Machine-learning estimates, not calculations

1. molybdenite (MoS2) (space group P63/mmc), Ca-on-Mo substitution in the first coordination shell of the Re_Mo substitutional defect: surrogate HSE06 (remark: shallow levels aren't counted) energy of the 0/-1 transition above the valence band top 0.21 eV
2. monoclinic HfO2, Ca_Hf-Cr_i complex: surrogate HSE06 (remark: shallow levels aren't counted) transition level below conduction band (-1/-2) 1.35 eV
3. theta-Al2O3, Na_Al substitution next to O in place of one Al atom: estimated HSE06 (remark: shallow levels aren't counted) transition level above valence band (+2/+1) 0.39 eV
4. quartz (SiO2) (space group P3221), Ca on Si's site next to interstitial H: ML-HSE06 (remark: shallow levels aren't counted) location of ε(+1/0) above the valence band edge 1.54 eV
5. silicon, C interstitial in charge state +2: ML-estimated HSE06 kinetic barrier to long-range diffusion 0.91 eV
6. Sc2O3, S(O) diffusing via V(O) in the 0 charge state, bixbyite: ML-r2SCAN migration enthalpy 3.13 eV
7. zinc-blende ZnS (space group F-43m), F interstitial immediately neighbouring the Cr interstitial: surrogate HSE06 (remark: shallow levels aren't counted) transition level for 0/-1 relative to the VBM 2.71 eV
8. BeO (space group P63mc), diffusing Ru interstitials in the +2 charge state, wurtzite: surrogate r2SCAN hopping barrier for long-range diffusion 2.3 eV
9. monoclinic Ga2O3, substitutional germanium on the gallium sublattice beside silver replacing a gallium atom: estimated HSE06 binding energy for all-neutral constituents 3.24 eV
10. wurtzite GaN (space group P63mc), Cl_N-V_N complex: estimated HSE06 binding energy (positive if they attract) (Cl_N(0) + v_N(0) → Cl_N–v_N(0)) 1.27 eV
11. zinc-blende GaSb, migration of the vanadium interstitial, doubly positive: ML-HSE06 migration barrier 1.27 eV
12. zircon-type HfSiO4, interstitial Cu immediately neighbouring one Be atom in place of a host Si atom: estimated HSE06 (remark: shallow levels aren't counted) transition level above valence band (+2/+1) 0.33 eV
13. In0.5Ga0.5As, with In and Ga in alternate (001) planes (the real alloy is mostly random), Be on Ga's site next to O on As's site: estimated HSE06 binding energy (positive if they attract) (between neutral defects) 1.21 eV
14. zinc-blende GaP, Cu_Ga-Te_P complex: estimated HSE06 binding energy in the neutral charge state 2.78 eV
15. rutile TiO2, Ta at a Ti site paired with a C interstitial: surrogate HSE06 (remark: shallow levels aren't counted) 0/-1 ionization level above the VBM 3.04 eV
16. HfZrO4 (space group Pc), complex of fluorine substituting for oxygen and a phosphorus atom occupying a zirconium site, an ordered alloy: ML-HSE06 association energy for F_O(+1) + P_Zr(-3) → F_O–P_Zr(-2) 0.97 eV
17. wurtzite ZnO (space group P63mc), C interstitial paired with interstitial H: surrogate HSE06 binding energy (positive if they attract) (between neutral defects) 0.91 eV
18. wurtzite AlN, nearest-neighbor pair of Sc substituting for Al and Mn in place of one Al atom: ML-estimated HSE06 energy gain upon Mn_Al(+1) + Sc_Al(0) → Mn_Al–Sc_Al(+1) 0.1 eV
19. ZrO2 (space group P42/nmc), Pd atom at an interstitial site carrying total charge +2, tetragonal: ML-predicted HSE06 migration barrier 2.19 eV
20. 3C-SiC, interstitial Mn beside an extra, interstitial Li atom: ML-estimated HSE06 fixed-charge binding energy for Li_i(+1) + Mn_i(0) → Li_i–Mn_i(+1) 0.42 eV
21. zinc-blende boron arsenide, vanadium diffusing interstitially, neutral charge state: ML-r2SCAN migration barrier 2.51 eV
22. diamond (C), nearest-neighbour pair of substitutional S on the C site and an interstitial N atom: ML-estimated HSE06 binding energy (positive if they attract) (S_C(0) + N_i(-1) → S_C–N_i(-1)) 2.37 eV
23. h-BN, Mg on B's site next to Sb on B's site: estimated HSE06 binding energy (attraction positive) for Mg_B(-1) + Sb_B(+2) → Mg_B–Sb_B(+1) 2.34 eV
24. rhombohedral LaAlO3, Sn_Al substitutional defect with one Re atom in place of a host Al atom as its nearest neighbour: ML-HSE06 pair binding energy at total charge 0 0.21 eV